{"compound": "CuZn on 3C-SiC(110)", "method": "ML-r2SCAN with HSE06 band edges", "remark": "this method failed a lab check", "n-type SBH [eV]": 0.74}
{"compound": "SnY", "space_group": "Pnma", "method": "ML-r2SCAN", "estimated Eg [eV]": 0.00}